Formula; Method; Remark; Result
interface of Ba₀.₅Pb₀.₅Zr₀.₅Ge₀.₅O₃ with KTaO₃, strained to AgNbO₃ (001); an ML model of a dielectric-dependent hybrid + SOC; this method failed a lab check; valence-band edge of Ba₀.₅Pb₀.₅Zr₀.₅Ge₀.₅O₃ above that of KTaO₃ 0.85 eV
interface of BaHf₀.₇₅Ti₀.₂₅O₃ with BiScO₃, strained to KTaO₃ (001); an ML model of a dielectric-dependent hybrid + SOC; this method failed a lab check; valence-band edge of BaHf₀.₇₅Ti₀.₂₅O₃ above that of BiScO₃ -1.10 eV
BaTiO3/PbZrO3 on Ba0.5Pb0.5GeO3(001); an ML model of a dielectric-dependent hybrid + SOC; this method failed a lab check; valence-band edge of BaTiO₃ above that of PbZrO₃ -0.63 eV
interface of BaTiO₃ with BaZr₀.₅Sn₀.₅O₃, strained to LaInO₃ (001); an ML model of a dielectric-dependent hybrid + SOC; this method failed a lab check; valence-band edge of BaTiO₃ above that of BaZr₀.₅Sn₀.₅O₃ 0.85 eV